Task: estimate the ML-r²SCAN result for Cr₂GaFe₈BIr [P6₃/mmc].
Answer: permittivity at 633 nm (ε1) -2

Task: estimate the ML-r²SCAN result for AlCr4Co8Ir3 [C2/m].
Answer: permittivity at 633 nm (ε1) -3

Task: estimate the ML-r²SCAN result for CrFe₁₄Co [Cmmm].
Answer: permittivity at 633 nm (ε1) -2

Task: estimate the ML-r²SCAN result for Ba4TcF [Cmcm].
Answer: permittivity at 633 nm (ε1) 0

Q: What does ML-r²SCAN give for KRb₂Yb₃Se₆ [R-3m]?
A: The permittivity at 633 nm (ε1) is 4.

Q: What does ML-r²SCAN give for Y₂CuNiSn [C2/c]?
A: The permittivity at 633 nm (ε1) is -1.

Q: What does ML-r²SCAN give for Ca₄Zr₂Co₃Cu₆Ag₆ [C2/m]?
A: The permittivity at 633 nm (ε1) is -7.

Task: estimate the ML-r²SCAN result for Ag₃Co₃S₈ [R-3m].
Answer: permittivity at 633 nm (ε1) 6